A fitted model's guesses for materials that may not exist (not first-principles results)

Calculations on the (110) surface of Mg4ZrAg5 (space group P4/mmm) with ML-r²SCAN yield a work function of 3.97 eV. With ML-r²SCAN, we obtain for the (3-2-12) surface of Sn3Rh4 (space group R-3) a work function of 4.66 eV. With ML-r²SCAN, we obtain for a (211)-oriented tetragonal TiPt2GaSi surface (space group #129) a work function of 4.57 eV. Calculations on a (111)-oriented orthorhombic Co2C surface (space group #58) with ML-r²SCAN yield a work function of 5.05 eV.